ML-r2SCAN+U predicts that orthorhombic Ba$_2$Co(SeO$_3$)$_2$Cl$_2$ (space group Pnnm, #58) has an average phonon wavenumber of 280 cm⁻¹.